Estimated by a model fitted to DFT

Calculations on tetragonal BaAu2O4(100)/hexagonal MoTe2(0001) with estimated r2SCAN+rVV10 yield a work of separation of 0.62 J/m².
Calculations on the Cd(0001)–orthorhombic perovskite-structured YAlO3(010) interface with estimated r2SCAN+rVV10 (remark: this method failed a lab check: a work of adhesion's change between two substrates) yield a work of separation of 1.21 J/m².
Calculations on rhombohedral Ba3Nb2O8(0001)/rhombohedral B6As(01-12) with estimated r2SCAN+rVV10 yield a work of separation of 0.38 J/m².
With estimated r2SCAN+rVV10, we obtain for hexagonal LiPd(0001)/tetragonal TlInTe2(110) (remark: this method failed a lab check: work of separation) a work of separation of 1.66 J/m².
Calculations on I4/mcm Hf2Ge(101) on I-42d ZnGeP2(100) with estimated r2SCAN+rVV10 (remark: this method failed a lab check: work of separation) yield a work of separation of 2.28 J/m².
Calculations on cubic TbZn(100)/hexagonal Na3Sb(0001) with estimated r2SCAN+rVV10 (remark: this method failed a lab check: work of separation) yield a work of separation of 0.97 J/m².
Calculations on cubic Co2MnAl(111)/cubic AlP(111)A with estimated r2SCAN+rVV10 (remark: this method failed a lab check: work of separation) yield a work of separation of 3.08 J/m².
Calculations on cubic PtAl(111)/orthorhombic Nb2B3(010) with estimated r2SCAN+rVV10 yield a work of separation of 4.63 J/m².
With estimated r2SCAN+rVV10, we obtain for tetragonal YB4(100)/cubic Ac(111) a work of separation of 2.72 J/m².
Calculations on tetragonal TiAl(101)/cubic CuBr(100) with estimated r2SCAN+rVV10 (remark: this method failed a lab check: work of separation) yield a work of separation of 1.81 J/m².
With estimated r2SCAN+rVV10, we obtain for tetragonal ZrO2(001)/cubic PbSe(110) a work of separation of 0.54 J/m².
With estimated r2SCAN+rVV10, we obtain for hexagonal LiPd(10-11)/tetragonal CuAl2(110) a work of separation of 2.69 J/m².